Rough figures, taken from calculations and perturbed at random.

With exchange and correlation described by approximate r2SCAN, the segregation energy E_seg from the InP interior for the Bi-on-As or Bi-on-P substitutional defect at the interface of In0.5Al0.5As on (001) InP (0.72×10¹⁴/cm²) is 0.03 eV.
What does approximate r2SCAN give for the segregation energy E_seg from the Al0.5Ga0.5As interior of the B-on-Al or B-on-Ga substitutional defect at the interface of Al0.5Ga0.5As on (001) GaAs (0.78×10¹⁴/cm²)? 0.0 eV.
Within the approximate HSE06 approximation, the segregation energy E_seg from the AlAs interior for H as an interstitial at the interface of AlAs on GaAs(001) (1.56×10¹⁴ per cm²) (remark: a nearly equal site gives another shift) takes the value 0.04 eV.
In approximate HSE06, the segregation energy relative to bulk silicon associated with an interfacial C_Ge or C_Si defect in the Si0.5Ge0.5/Si(111) heterostructure (1.95×10¹⁴/cm²) (remark: the alloy is an ordered stand-in) is about -0.10 eV.
For the segregation energy E_seg from the GaN interior for F as an interstitial at the interface of In0.25Ga0.75N on GaN(0001) (2.85×10¹⁴ per cm²), the approximate r2SCAN value is -0.7 eV.
The value we adopt for the approximate r2SCAN segregation energy E_seg from the Si0.75Ge0.25 interior of Sn in place of Ge or Si at the interface of Si on Si0.75Ge0.25(001) (1.66×10¹⁴ per cm²) (remark: the alloy is an ordered stand-in) is 0.1 eV.
Applied to the Fe-on-Al or Fe-on-Ga substitutional defect at the interface of AlN on (0001) GaN (2.85×10¹⁴/cm²), approximate HSE06 gives the segregation energy E_seg from the GaN interior as about -0.1 eV.
The approximate r2SCAN data give the segregation energy E_seg from the Al0.5Ga0.5As interior for O substituting for As at the Al0.5Ga0.5As/GaAs(001) heterointerface (1.56×10¹⁴/cm²) as 0.0 eV.
